Source of all values: a machine-learned model estimating the named method's output, not calculations or measurements. Some random noise has been added.

[ML-HSE06] The pair binding energy for the 1NN complex of Ru occupying one Si site with a single Cd atom replacing Ge in SiGe (remark: all defects neutral) is -0.02 eV.
System: Pd substituting for Ge with W at a site normally held by Si as its nearest neighbour in SiGe (F-43m); functional: ML-HSE06; complex binding energy (sum of the two neutral formation energies minus that of the neutral pair): about 0.27 eV.
For the neutral-state binding energy for the 1NN complex of an interstitial Cu atom with S at a site normally held by Ge in SiGe (F-43m), the ML-HSE06 value is 0.6 eV.
ML-HSE06 | an extra Ag atom between lattice sites as a nearest neighbour of interstitial O in silicon | binding energy (separated minus paired, all defects neutral) | 0.42 eV
The ML-HSE06 result for the neutral complex binding energy of the nearest-neighbour configuration of a single W interstitial and H at an interstitial site in Ge (Fd-3m) is 1.4 eV.
The ML-HSE06 result for the interstitial trapping energy of the F interstitial held at a cluster of three In substituted next to a vacancy in Ge (Fd-3m) (remark: all defects neutral) is 2.3 eV.
ML-HSE06 predicts the interstitial trapping energy (energy before capture minus energy after, neutral charge states throughout) for the defect in Ge (Fd-3m) made by adding an extra Zr atom between lattice sites to a complex of one vacancy and three Se on adjoining lattice sites to be about 2.35 eV.
The ML-HSE06 data give the association energy (energy released on pairing, with all species neutral) for the Ca_Ge substitutional defect adjacent to a vacancy left by a missing Ge atom in SiGe, ordered as zinc blende (the real alloy is random) as about 3.0 eV.
The ML-HSE06 data give the binding energy (neutral pair relative to its separate neutral parts, positive if bound) for Zr occupying one Ge site in the first coordination shell of substitutional Sr in Ge (Fd-3m) as 2.2 eV.
In the case of interstitial vanadium with one B atom in an interstitial position as its nearest neighbour in germanium, the neutral-state binding energy from ML-HSE06 is 1.93 eV.
We report the ML-HSE06 capture energy (drop in energy on adding one neutral interstitial to the neutral cluster) for an interstitial Li atom attached to the CV complex in silicon as 2.85 eV.
As for the Nb-on-Si substitution and Zn substituting for Si in adjacent positions in the silicon lattice (remark: all defects neutral), the binding energy with ML-HSE06 comes out at 1.4 eV.
